Properties predicted by machine learning for real and hypothetical materials (not simulated directly).

At the ML-RPBE level, a (010) slab of B2BiNb2 (space group No. 59) shows a C adsorption energy (RPBE) of 4.1 eV.

According to ML-r2SCAN, a (110) slab of CLa6N2 (space group No. 12) has a r2SCAN Ead(CO) of -2.4 eV.